At the ML-r2SCAN level, ErPt3 on Si(111), with segregated Pd shows an interface energy of -0.31 J/m².
At the ML-r2SCAN+rVV10 with HSE06 band edges level, Im-3m Fe(110) on P-3m1 MgBe2N2(10-11) (remark: this method failed a lab check) shows an electron barrier of 3.36 eV.